Values estimated by a neural network for possibly hypothetical materials

- monoclinic LaGaGe3RuAu [C2/m, #12]: ML-r²SCAN absorption of a small sphere in water (400 to 700 nm) 12.1 μm²/μm³
- tetragonal Co4Hf4Ge7 [I4/mmm, #139]: ML-r²SCAN absorption of a small sphere in water (400 to 700 nm) 12.8 μm²/μm³